Output of a DFT surrogate for real and hypothetical materials

With ML-r2SCAN+rVV10, we obtain for CaLaAgS3 [Cmcm, orthorhombic] a bulk elastic modulus of 54 GPa.

With ML-r2SCAN, we obtain for the (10-12) face of BaCdO2 [P3221, trigonal] an ionization potential (IP) of 4.16 eV.

With ML-r2SCAN, we obtain for Cs3RbK2F6 [C2/m, monoclinic] a mh* of 5.0 m_0.

With an ML model of a dielectric-dependent hybrid + SOC, we obtain for Ba0.5Sr0.5HfO3/KTa0.75Nb0.25O3, strained to SrSnO3 (001) (remark: this method failed a lab check) a CBO (KTa0.75Nb0.25O3 − Ba0.5Sr0.5HfO3) of -2.26 eV.

Calculations on a substitutional Mn impurity at the Al site in Al2CS [P-4m2, tetragonal] with ML-HSE06 (remark: further charges may be stable) yield a charge-state transition level (−1/0) referenced to the VBM of 1.04 eV.

Calculations on the (100) face of Al4ZnGeP6 [Pmm2, orthorhombic] with an ML model of the study of adsorption in HSE06 (starting from r2SCAN's structures) yield a ΔE_ads(OH) at the HSE06 level of -0.42 eV.

With ML-HSE06 with spin-orbit coupling, we obtain for SrSn4O4 [I4/mcm, tetragonal] a predicted bandgap of 1.11 eV.

With ML-r2SCAN+rVV10, we obtain for Cs2PtBr2Cl2 [Cmce, orthorhombic] a predicted bandgap of 2.12 eV.

With ML-HSE06, we obtain for a substitutional Al impurity at the Mg site in magnesium metagermanate [C2/c, monoclinic] (remark: further charges may be stable) a charge-state transition level (0/+1) referenced to the VBM of 4.53 eV.

With ML-r2SCAN+rVV10, we obtain for bilayer CoSe2 (remark: this method failed a lab check) a work of adhesion (Wad) of 0.692 J/m2.

Calculations on MgGa2GeN4 [I-42m, tetragonal] with ML-GW (G0W0 from r2SCAN) yield a predicted bandgap of 3.85 eV.

Calculations on YIr2 on O-terminated diamond(100) with ML-r2SCAN with HSE06 band edges (remark: this method failed a lab check) yield a Schottky barrier to the conduction band of 3.99 eV.